Surrogate-model predictions

monoclinic HfO2 (P21/c), nearest-neighbor pair of interstitial Ni and a Lu atom occupying a Hf site by estimated HSE06 (remark: shallow levels aren't counted) → transition level above valence band (+1/0) 2.5 eV
4H-SiC, As on C's site next to Mg on Si's site by ML-predicted HSE06 → binding energy (attraction positive) for As_C(+1) + Mg_Si(-2) → As_C–Mg_Si(-1) 1.17 eV